Within ML-r²SCAN+rVV10, monoclinic AlCsS2 in Pm, monoclinic is found to have a shear elastic modulus of 10 GPa.